Machine-learning estimates, not calculations

[surrogate HSE06] silicon, single Co interstitial immediately neighbouring Y on the Si sublattice: energy gain upon Y_Si(0) + Co_i(+1) → Y_Si–Co_i(+1) = 0.66 eV
[ML-HSE06] monoclinic HfO2, Ba_Hf-La_Hf pair: binding energy for Ba_Hf(+1) + La_Hf(0) → Ba_Hf–La_Hf(+1) = 0.46 eV